Au$_{5}$Sn on top of InAs (110); ML-r²SCAN with HSE06 band edges (remark: this method failed a lab check); barrier height Φ$_{Bn}$ -0.28 eV